1. Zr<sub>2</sub>CsN<sub>3</sub> (P-6m2): ML-DFT-r2SCAN predicted bandgap energy 1.41 eV
2. Ag<sub>3</sub>NiTi<sub>8</sub> (P4/mmm): ML-DFT-r2SCAN rigidity modulus 54 GPa